Surrogate-model predictions

TbHg(100) on top of NbB$_2$(10-11) by ML-r2SCAN+rVV10 → ideal work of separation (W$_{sep}$) 2.9 J/m^2
Ta$_5$Si$_3$(110) on top of Mg$_2$V$_2$O$_7$(001) by ML-r2SCAN+rVV10 (remark: this method failed a lab check: work of separation) → ideal work of separation (W$_{sep}$) 2.1 J/m^2
Ti$_3$Se$_4$(10-10) on top of Nb$_5$Si$_3$(101) by ML-r2SCAN+rVV10 → ideal work of separation (W$_{sep}$) 2.2 J/m^2
ScNi$_2$(111) on top of BAs(110) by ML-r2SCAN+rVV10 (remark: this method failed a lab check: work of separation) → ideal work of separation (W$_{sep}$) 2.7 J/m^2